Machine-learning estimates, not calculations

- I41/amd Mo2N(100) on P6/mmm NdGa2(10-11): ML-estimated r2SCAN+rVV10 work of separation 2.6 J/m²
- orthorhombic Cs2Se3(010) on top of α-NdB3O6(10-1): ML-estimated r2SCAN+rVV10 work of separation 0.5 J/m²
- Nb(110) on MoN(10−11) (δ-MoN structure): ML-estimated r2SCAN+rVV10 (remark: this method has passed no lab check, and failed one on pairs that react) work of separation 4.3 J/m²
- P63/mmc AuSn(10-11) on Fm-3m Pt(111): ML-estimated r2SCAN+rVV10 work of separation 2.9 J/m²
- orthorhombic HfSi2(021) on top of rhombohedral SrSn2As2(0001): ML-estimated r2SCAN+rVV10 work of separation 0.9 J/m²
- P42/mnm MoO2(100) on R-3c Fe2O3(01-12): ML-estimated r2SCAN+rVV10 (remark: this method failed a lab check: work of separation) work of separation 2.1 J/m²
- cubic TiN(100) on top of tetragonal TaO2(100): ML-estimated r2SCAN+rVV10 work of separation 1.6 J/m²
- rhombohedral Ni3S2(21-31) on top of TaN(10-11) (P-6m2): ML-estimated r2SCAN+rVV10 work of separation 3.1 J/m²
- hexagonal close-packed Os(0001) on top of cubic Sc3InN(111): ML-estimated r2SCAN+rVV10 work of separation 4.4 J/m²
- Fm-3m Mg2Sn(111) on Imm2 SrSi6N8(010): ML-estimated r2SCAN+rVV10 work of separation 1.1 J/m²
- hexagonal Hf2S(0001) on top of orthorhombic LaInO3(110): ML-estimated r2SCAN+rVV10 (remark: this method failed a lab check: work of separation) work of separation 3.7 J/m²
- Ccce AuSn4(010) on P21/c Ag2SiS3(001): ML-estimated r2SCAN+rVV10 (remark: this method failed a lab check: work of separation) work of separation 0.5 J/m²
- cubic YH2(110) on top of hexagonal Sr(0001): ML-estimated r2SCAN+rVV10 work of separation 1.2 J/m²
- orthorhombic LaRh(010) on top of orthorhombic LaOS(111): ML-estimated r2SCAN+rVV10 (remark: this method failed a lab check: work of separation) work of separation 1.8 J/m²
- R-3c TeO3(01-12) on Pna21 ZnSiN2(010): ML-estimated r2SCAN+rVV10 work of separation 3.2 J/m²
- hexagonal Re(0001) on top of face-centered cubic Ni(100): ML-estimated r2SCAN+rVV10 work of separation 5.5 J/m²
- face-centered cubic Ag(111) on top of orthorhombic SrSn(111): ML-estimated r2SCAN+rVV10 work of separation 1.4 J/m²
- trigonal BaMg2Sb2(0001) on top of rhombohedral KYS2(0001): ML-estimated r2SCAN+rVV10 work of separation 0.2 J/m²
- hexagonal CdS(11-20) on top of rhombohedral RbTmS2(0001): ML-estimated r2SCAN+rVV10 work of separation 0.3 J/m²
- Pm-3n Mo3Ga(100) on I41/amd YSi2(001): ML-estimated r2SCAN+rVV10 work of separation 3.6 J/m²
- ζ-Fe2N-type W2C(010) on top of rhombohedral SrCN2(11-20): ML-estimated r2SCAN+rVV10 (remark: this method failed a lab check: work of separation) work of separation 1.6 J/m²
- monoclinic HfTe3(001) on top of cubic Cu3NbSe4(110): ML-estimated r2SCAN+rVV10 (remark: this method failed a lab check: work of separation) work of separation 0.5 J/m²
- orthorhombic PtGe(001) on top of cubic OsSi(110): ML-estimated r2SCAN+rVV10 (remark: this method failed a lab check: work of separation) work of separation 2.9 J/m²
- body-centered cubic Mo(110) on top of cubic Laves phase MgCu2(111): ML-estimated r2SCAN+rVV10 work of separation 3.8 J/m²
- P4/mmm CuAu(001) on Pa-3 PtAs2(110): ML-estimated r2SCAN+rVV10 (remark: this method failed a lab check: work of separation) work of separation 2.7 J/m²
- cubic GaN(111)B on top of trigonal ZrSe2(0001): ML-estimated r2SCAN+rVV10 work of separation 0.6 J/m²
- Fdd2 Au2O3(010) on R-3m KDyS2(0001): ML-estimated r2SCAN+rVV10 work of separation 0.8 J/m²
- tetragonal Cu2CdSnS4(001) on top of chalcopyrite CuBS2(101): ML-estimated r2SCAN+rVV10 work of separation 0.6 J/m²
- ε-Ni3N(10-11) on top of D019 Ti3Al(10-10): ML-estimated r2SCAN+rVV10 work of separation 5.2 J/m²
- orthorhombic TlF3(010) on top of hexagonal BaAgP(10-10): ML-estimated r2SCAN+rVV10 work of separation 2 J/m²
- cubic Nb3Sn(110) on top of hexagonal TiB2(0001): ML-estimated r2SCAN+rVV10 work of separation 6.5 J/m²
- Fm-3m BaF2(111) on F-43m SiC(110): ML-estimated r2SCAN+rVV10 work of separation 1.2 J/m²